Surrogate-model predictions

## tetragonal Ba2SnO4(001) covered by cubic HfC(100)
ML-estimated r2SCAN+rVV10 results
remark: this method failed a lab check: work of separation
interface separation energy: 0.6 J m-2

## antiperovskite K3AuO(100) covered by tetragonal TiGa3(112)
ML-estimated r2SCAN+rVV10 results
remark: this method failed a lab check: work of separation
interface separation energy: 0.8 J m-2

## hexagonal CdSe(10-10) covered by C15 MgCu2(111)
ML-estimated r2SCAN+rVV10 results
remark: this method failed a lab check: work of separation
interface separation energy: 1.3 J m-2

## monoclinic HfSe3(001) covered by cubic YB12(110)
ML-estimated r2SCAN+rVV10 results
remark: this method failed a lab check: work of separation
interface separation energy: 1.3 J m-2